{"formula": "Cr3V", "sg": "Fm-3m", "xc": "ML-r2SCAN", "Pugh's ductility index (B/G)": 1.26}